Properties predicted by machine learning

Within ML-r2SCAN, CaPdLa2 in P4/mmm is found to have a formation energy from the elements of -0.38 eV per atom.